ML estimates for materials that may not exist (not calculations):

crystal & method & free energy of segregation to grain boundaries [eV] \\
\hline
Al with F in solid solution (900 K) & ML-DFT (r2SCAN) & -0.72 \\
Pd in Al at 600 K & ML-DFT (r2SCAN) & -0.38 \\
Mo with Mn in solid solution (700 K) & ML-DFT (r2SCAN) & -0.38 \\
Pd with Ir in solid solution (750 K) & ML-DFT (r2SCAN) & -0.13 \\
Ta with In in solid solution (500 K) & ML-DFT (r2SCAN) & -0.36 \\
H in Al at 650 K & ML-DFT (r2SCAN) & -0.19 \\
Ni with Hg in solid solution (500 K) & ML-DFT (r2SCAN) & -0.81 \\
Mo with Be in solid solution (800 K) & ML-DFT (r2SCAN) & -1.33 \\